Neural-network predictions for known or invented materials (not calculations)

ML-r²SCAN run on amorphous Hf71Ge20B9 oxide (remark: a learned potential made the glass) finished: static dielectric constant = 15.0
ML-r²SCAN run on glassy Si0.89Sc0.11O1.415N0.354 (remark: a learned potential made the glass) finished: formation energy = -2.54 eV/atom
ML-r²SCAN run on FrCsPaF7 (francium cesium protactinium fluoride) [Pccm] finished: static dielectric constant = 8.4
ML-r²SCAN run on intermetallic HfTi5Zn6 [Immm], interchange of one Zn atom and one Hf atom, charge: 0 finished: energy to exchange two nearby atoms = 0.98 eV
ML-HSE06 + spin-orbit coupling run on In0.75Al0.25As0.5P0.5/Al0.4375Ga0.5625As on GaAs(001) (remark: this method failed a lab check) finished: hole barrier from the first layer into the second = 0.07 eV
ML-r²SCAN run on Na6Zr3Si4Ge2Se21 [P21/m] finished: bulk modulus = 22.9 GPa
ML-r2SCAN+rVV10 run on C32H28Cl4CuTa6O2 [P-1] finished: hole mass = 11.9 m_e
ML-r²SCAN run on C12H11FeNO5S [P-1], neutral O vacancy defect, O-rich finished: formation energy = 3.51 eV
ML-GGA-PBEsol run on Zr2NbSi2 [P4/mbm], (111) surface finished: work function = 4.18 eV
ML-HSE06 run on CuPdO2 (copper palladium oxide) [P63mc] finished: formation energy = -0.57 eV/atom
ML-r2SCAN with HSE06 band edges run on Ba2Ca2O2SeS [P3m1], O vacancy defect (remark: further charges may be stable) finished: transition level above valence band (+1/0) = 2.84 eV
ML-r²SCAN run on glassy Ir21Si26C8H45 (mass density 2.335 g cm⁻³) (remark: a learned potential made the glass) finished: static dielectric constant = 12.6
ML-HSE06 run on TiO2 (titanium oxide) [P21/c], W at the Ti position (remark: further charges may be stable) finished: transition level above valence band (+1/0) = 3.25 eV
ML-r2SCAN+rVV10 run on two-layer TaTe2 slab (remark: this method failed a lab check) finished: work of separation = 0.413 J/m²
ML-r2SCAN+rVV10 with HSE06 band edges run on rhombohedral B6P(10-11) contacted by hexagonal VB2(10-12) (remark: this method failed a lab check) finished: electron barrier = 1.47 eV
ML-r²SCAN run on TiMoSi4 (titanium molybdenum silicide) [C2/m] finished: estimated band gap = 0.00 eV
ML-r2SCAN+rVV10 run on glassy 42SiO2·30SrO·28TiO2 (remark: a learned potential made the glass) finished: Young's modulus = 70 GPa
ML-r2SCAN+D4 run on KV3Se2O [I23] finished: shear modulus = 27.9 GPa
ML-r2SCAN+rVV10 run on BiSb7Te12 [C2/m], (10-1)-oriented surface, from the bulk band edges finished: ionization potential = 4.62 eV
ML-GGA-PBEsol run on ordered PrY2Ge0.25Si0.75C [Pm] finished: bulk modulus = 74 GPa
ML-r²SCAN run on CaCu2 [P63/mmc] finished: shear modulus = 26.4 GPa
ML-r²SCAN run on NbAgGeS3O2 [R3c], at 300 K finished: isotopically pure lattice thermal conductivity = 2.08 W/(m K)
ML-HSE06 run on BaYCuTeS2 [Cmcm] finished: estimated band gap = 1.38 eV
an ML model of a dielectric-dependent hybrid + spin-orbit coupling run on Sr0.5Pb0.5Zr0.25Sn0.75O3/Ba0.5Sr0.5HfO3, strained to SrTiO3 (001) (remark: this method failed a lab check) finished: hole barrier from the first layer into the second = 1.05 eV
ML-HSE06 run on InSeF7 [P-42m] finished: electronic permittivity = 2.35
ML-G0W0 with spin-orbit coupling run on Li2Sc2B2TeO10 [P21/c] finished: estimated band gap = 6.36 eV
ML-r2SCAN+rVV10 with HSE06 band edges run on RbAuSe (rubidium gold selenide) [Cmcm], interstitial H, in the growth that favours it most (remark: further charges may be stable) finished: formation energy with Fermi level in mid gap = 1.93 eV
ML-r2SCAN+D3 run on glassy Ga19S81 (remark: a learned potential made the glass) finished: estimated gap without tail states = 1.66 eV
ML-r2SCAN+rVV10, quasi-harmonic to first order run on Os2InCo [P63/mmc] finished: mean linear thermal expansion at 300 K by r2SCAN = 8.5 10⁻⁶/K
ML-r2SCAN+rVV10 run on Ba3NSe [C2/c] finished: formation energy = -1.25 eV/atom
ML-r²SCAN run on MnSiGeN3 [P42/m] finished: formation energy = -0.55 eV/atom
ML-r2SCAN+rVV10 with HSE06 band edges run on tetragonal InGaSb2(100) [zincblende (110)] contacted by cubic Co(100) (remark: this method failed a lab check) finished: electron barrier = -0.08 eV